Al1 Fe2 Ga1 Hf2 Ir2 (space group P$\bar{4}$m2) by ML-r²SCAN => estimated bandgap energy 0.2 eV
Ag1 Cu1 N2 Sc2 Y4 (space group P4/mmm) by ML-r²SCAN => estimated bandgap energy 0.0 eV
Ag1 Cr2 In1 Ni6 Rh6 (space group Pm) by ML-r²SCAN => estimated bandgap energy 0.0 eV
B2 Ba1 Ge1 O6 (space group R3m) by ML-r2SCAN+rVV10 => estimated bandgap energy 4.6 eV
Co1 Mg4 Pt2 Rh1 Ru2 (space group C2/m) by ML-r²SCAN => estimated bandgap energy 0.0 eV
Ca5AgPd4 (space group P4/mmm) by ML-r²SCAN => estimated bandgap energy 0.0 eV
Ba2 P1 Sb1 Sn1 (space group P2$_1$) by ML-r2SCAN+rVV10 => estimated bandgap energy 0.5 eV
N6 Sc1 V3 (space group Ia$\bar{3}$) by ML-r2SCANh => estimated bandgap energy 0.8 eV